## IrF4 (P212121)
ML-HSE06 results
predicted electronic band gap: 2.0 eV

## Zr3Sn2O10 (P42/mnm)
ML-HSE06 results
predicted electronic band gap: 4.4 eV

## Mg5Ag3SnIrRuAu (P-3m1, trigonal)
ML-HSE06 results
predicted electronic band gap: 0.0 eV

## Na2CaPaS4 (P2/m, monoclinic)
ML-HSE06 results
predicted electronic band gap: 2.1 eV

## Cs2HgSnTe4 (R3m, rhombohedral)
ML-HSE06 results
predicted electronic band gap: 1.0 eV

## AsBiS3 (P21/c)
ML-HSE06+D3 results
predicted electronic band gap: 2.0 eV

## Rb3AuH6 (I4/mmm, tetragonal)
ML-HSE06 results
predicted electronic band gap: 3.0 eV

## ThSF2 (R3, rhombohedral)
ML-HSE06 results
predicted electronic band gap: 4.2 eV

## Ag2B2Te3Se (C2)
ML-GW (G₀W₀@r2SCAN) results
predicted electronic band gap: 1.9 eV

## Ba2BiAgO6 (C2/m)
ML-HSE06 results
predicted electronic band gap: 1.9 eV

## Cd21Bi8H12Br6 (P-1, triclinic)
ML-HSEsol results
predicted electronic band gap: 0.7 eV

## Mn2Sn3C2Se3O15 (P-1)
ML-HSE06 results
predicted electronic band gap: 3.6 eV

## C4H10Pb (P63/m, hexagonal)
ML-HSE06 results
predicted electronic band gap: 3.6 eV

## Ba3Ca4Bi4 (Immm)
ML-HSE06 results
predicted electronic band gap: 0.0 eV

## Cs2FeICl6 (I4/mmm, tetragonal)
ML-HSE06 results
predicted electronic band gap: 1.3 eV

## In3Se2S (Pnnm, orthorhombic)
ML-HSE06 results
predicted electronic band gap: 1.3 eV